Formula	Symmetry	Theory	Result
Zn3TeO6	P2_1/c, No. 14	ML-r2SCAN	energy separation to the next conduction band 2.26 eV
BaPdNpTe3	P2_1/m, No. 11	ML-r²SCAN+rVV10	reflectivity for light of wavelength 450 nm 32.2 %